| Crystal | Space group | Theory | Predicted electronic band gap [eV] |
|---|---|---|---|
| LiMg6ScO8 | Fm-3m | ML-hybrid DFT (HSE06) | 6.8 |